formula; method; remark; electron barrier from the first layer into the second [eV]
In0.1875Al0.125Ga0.6875As/In0.6875Ga0.3125As0.3125P0.6875 on GaAs(001); ML-HSE06+SOC; this method failed a lab check; -0.11
InAs/In0.75Al0.25P on In0.625Ga0.375P(001); ML-HSE06+SOC; this method failed a lab check; 0.83
In0.5625Al0.4375As/GaSb interface, strained to InAs (001); ML-HSE06+SOC; this method failed a lab check; 0.40
In0.625Al0.375As0.75P0.25/In0.25Al0.25Ga0.5As on In0.277Al0.723As(110); ML-HSE06+SOC; this method failed a lab check; -0.11
In0.1875Al0.8125As0.8125Sb0.1875/Al0.6875Ga0.3125Sb on CdSe(001); ML-HSE06+SOC; this method failed a lab check; 0.40
GaAs0.3125Sb0.6875/In0.875Ga0.125P interface, strained to InAs (001); ML-HSE06+SOC; this method failed a lab check; -0.10
In0.1875Ga0.8125Sb/In0.1875Al0.8125As0.5625Sb0.4375 interface, strained to GaAs (001); ML-HSE06+SOC; this method failed a lab check; 0.01
In0.5625Ga0.4375As0.0625Sb0.9375/In0.625Ga0.375P interface, strained to InAs (001); ML-HSE06+SOC; this method failed a lab check; -0.25
GaAs0.5Sb0.5/In0.625Al0.375As0.125Sb0.875 interface, strained to GaSb (110); ML-HSE06+SOC; this method failed a lab check; 0.76
In0.0625Ga0.9375Sb/AlAs0.25Sb0.75 interface, strained to GaSb (110); ML-HSE06+SOC; this method failed a lab check; 0.41
Si0.5625Ge0.40625Sn0.03125/Cd0.0625Mg0.9375S interface, strained to Sn (001); ML-HSE06+SOC; this method failed a lab check; 0.71
Al0.4375Ga0.5625As/GaP interface, strained to Ge (110); ML-HSE06+SOC; this method failed a lab check; -0.23